Surrogate-model predictions

We ran estimated r2SCAN+rVV10 on the Au (001)–HfSi2 (101) (C49 type) interface (remark: this method has passed no lab check, and failed one on pairs that react) and found that its work of separation W_sep is 2.59 J/m².

We ran estimated r2SCAN+rVV10 on Cmcm YGe(001) on P4/nmm ZrS(001) and found that its work of separation W_sep is 0.95 J/m².